Ir10Al3Sc2Mg9 (space group R3m) | ML-r2SCAN meta-GGA | elastic tensor component C11: 245 GPa
Sn6AsTe3Se2 (space group Cmmm) | ML-r2SCAN+rVV10 | solar-weighted absorptance of an optically thick sample: 34.6 %
amorphous Y0.56N0.27H0.17 (mass density 2.617 g cm⁻³) | ML-r2SCAN+rVV10 (remark: a learned potential made the glass; the potential biases the coordination) | mean number of nearest neighbours: 6.2
Al9Co3Sc2 (space group C2/c) | ML-r2SCAN meta-GGA | unscreened intraband plasma energy: 2.74 eV
GaAlSb2 (space group I-42d) | ML-r2SCAN+rVV10 | predicted volume deformation potential of the minimum direct band gap: -3.58 eV
Hf2Sm2O7 (space group P4/nmm) | ML-r2SCAN shifted to the HSE06 gap (remark: 4f levels left out) | predicted E_onset − Eg: 0.666 eV
Sn2ZnSc4MgGe2 (space group P2/m) | ML-r2SCAN meta-GGA | Pugh ratio (K/G): 1.71
Ir5In3S12 (space group Imma) | ML-r2SCAN+rVV10 | cohesive energy: 4.71 eV per atom